Machine-learning estimates for possibly hypothetical materials (not simulated directly).

Calculations on K2Se3(110) grown on YScO3(001) with ML-r2SCAN+rVV10 with HSE06 band edges yield an E_v(K2Se3) - E_v(YScO3) of 1.13 eV.
Calculations on Bi2Te3(0001) grown on CuGaS2(101) with ML-r2SCAN+rVV10 with HSE06 band edges yield an E_v(Bi2Te3) - E_v(CuGaS2) of -0.01 eV.
Calculations on tetragonal BaTiO3(100) grown on InGaSb2(100) [zincblende (110)] with ML-r2SCAN+rVV10 with HSE06 band edges yield an E_v(BaTiO3) - E_v(InGaSb2) of -2.96 eV.
With ML-r2SCAN+rVV10 with HSE06 band edges, we obtain for SnF4(001) grown on ZnSnF6(01-12) an E_v(SnF4) - E_v(ZnSnF6) of -0.11 eV.
With ML-r2SCAN+rVV10 with HSE06 band edges, we obtain for Cu2GeSe3(010) grown on B(10-11) an E_v(Cu2GeSe3) - E_v(B) of -0.22 eV.
Calculations on F-43m ZnSe(110) on Fm-3m CaF2(111) with ML-r2SCAN+rVV10 with HSE06 band edges yield an E_v(ZnSe) - E_v(CaF2) of 4.53 eV.
With ML-r2SCAN+rVV10 with HSE06 band edges, we obtain for HgF2(110) grown on CaMg2N2(0001) an E_v(HgF2) - E_v(CaMg2N2) of -2.09 eV.
With ML-r2SCAN+rVV10 with HSE06 band edges, we obtain for GeSe(100) grown on RbSmO2(0001) (remark: 4f levels left out) an E_v(GeSe) - E_v(RbSmO2) of -0.50 eV.
Calculations on F-43m BN(110) on C2/c ZrMo2O8(20-1) with ML-r2SCAN+rVV10 with HSE06 band edges yield an E_v(BN) - E_v(ZrMo2O8) of 1.65 eV.
Calculations on K2HgO2(001) grown on LiZnN(110) with ML-r2SCAN+rVV10 with HSE06 band edges yield an E_v(K2HgO2) - E_v(LiZnN) of -2.28 eV.
Calculations on SrCl2(111) grown on ScAlN2(110) [wurtzite (10-10)] with ML-r2SCAN+rVV10 with HSE06 band edges yield an E_v(SrCl2) - E_v(ScAlN2) of -2.25 eV.
With ML-r2SCAN+rVV10 with HSE06 band edges, we obtain for SiO2(100) (P4_12_12) grown on InSbS3(001) an E_v(SiO2) - E_v(InSbS3) of -2.53 eV.
Calculations on YPtSb(110) grown on Te4O9(0001) with ML-r2SCAN+rVV10 with HSE06 band edges yield an E_v(YPtSb) - E_v(Te4O9) of 3.32 eV.
With ML-r2SCAN+rVV10 with HSE06 band edges, we obtain for I41/a CaWO4(001) on Fm-3m KI(100) an E_v(CaWO4) - E_v(KI) of -2.06 eV.
Calculations on C2/m MgV2O6(001) on Pnma Sb2Se3(100) with ML-r2SCAN+rVV10 with HSE06 band edges yield an E_v(MgV2O6) - E_v(Sb2Se3) of -2.29 eV.
Calculations on BaSrTi2O6(110) [perovskite (100)] grown on BiGaO3(100) with ML-r2SCAN+rVV10 with HSE06 band edges yield an E_v(BaSrTi2O6) - E_v(BiGaO3) of -0.36 eV.
Calculations on NdOCl(001) grown on K2S3(110) with ML-r2SCAN+rVV10 with HSE06 band edges (remark: 4f levels left out) yield an E_v(NdOCl) - E_v(K2S3) of -2.95 eV.
With ML-r2SCAN+rVV10 with HSE06 band edges, we obtain for RbTmO2(10-11) grown on LaScO3(001) (remark: 4f levels left out) an E_v(RbTmO2) - E_v(LaScO3) of -0.10 eV.
With ML-r2SCAN+rVV10 with HSE06 band edges, we obtain for Fm-3m HgF2(110) on P42/mnm MnF2(100), fit 2 an E_v(HgF2) - E_v(MnF2) of -1.29 eV.
With ML-r2SCAN+rVV10 with HSE06 band edges, we obtain for MnO2(110) grown on Ba3P2O8(0001) an E_v(MnO2) - E_v(Ba3P2O8) of -0.92 eV.
With ML-r2SCAN+rVV10 with HSE06 band edges, we obtain for P3121 Te(10-10) on Fm-3m MgS(100) an E_v(Te) - E_v(MgS) of 1.30 eV.
Calculations on hexagonal Si3N4(0001) grown on hexagonal SnSe2(0001) with ML-r2SCAN+rVV10 with HSE06 band edges yield an E_v(Si3N4) - E_v(SnSe2) of 0.05 eV.
Calculations on Ca2PI(0001) grown on GaS(0001) with ML-r2SCAN+rVV10 with HSE06 band edges yield an E_v(Ca2PI) - E_v(GaS) of 0.49 eV.
Calculations on InSb(110) grown on AgAlS2(101) with ML-r2SCAN+rVV10 with HSE06 band edges yield an E_v(InSb) - E_v(AgAlS2) of 1.56 eV.
With ML-r2SCAN+rVV10 with HSE06 band edges, we obtain for Ba2OTe(001) grown on ZnGeN2(100) an E_v(Ba2OTe) - E_v(ZnGeN2) of 0.65 eV.
Calculations on KPrO2(10-14) grown on Al2TiO5(010) with ML-r2SCAN+rVV10 with HSE06 band edges (remark: 4f levels left out) yield an E_v(KPrO2) - E_v(Al2TiO5) of 1.64 eV.
Calculations on R-3c GaF3(10-14) on Fm-3m NiO(100) with ML-r2SCAN+rVV10 with HSE06 band edges yield an E_v(GaF3) - E_v(NiO) of -4.74 eV.
Calculations on RbSmSe2(10-11) grown on Ba3MgNb2O9(0001) with ML-r2SCAN+rVV10 with HSE06 band edges (remark: 4f levels left out) yield an E_v(RbSmSe2) - E_v(Ba3MgNb2O9) of 0.85 eV.
Calculations on MgTe2(110) grown on CuGaSe2(103), lattice match 4 with ML-r2SCAN+rVV10 with HSE06 band edges yield an E_v(MgTe2) - E_v(CuGaSe2) of -0.16 eV.
Calculations on KMgF3(100) grown on LiI(110), lattice match 3 with ML-r2SCAN+rVV10 with HSE06 band edges yield an E_v(KMgF3) - E_v(LiI) of -4.41 eV.
With ML-r2SCAN+rVV10 with HSE06 band edges, we obtain for CaNb2O4(100) grown on Ca3SnO(100) an E_v(CaNb2O4) - E_v(Ca3SnO) of -1.06 eV.
Calculations on Ag2BaSnSe4(001) grown on AlGa3N4(010) [wurtzite (11-20)] with ML-r2SCAN+rVV10 with HSE06 band edges yield an E_v(Ag2BaSnSe4) - E_v(AlGa3N4) of 2.05 eV.